# Approximate values from a learned model for materials that may not exist

compound; method; remark; estimated electronic band gap taking tail states into account [eV]
AlScTiSiOx glass (Al:Sc:Ti:Si = 56:23:16:5); ML-r²SCAN; a learned potential made the glass; 3.31
amorphous Sb56Mg28Ta16 oxynitride with 20% N; ML-HSE06; a learned potential made the glass; 3.18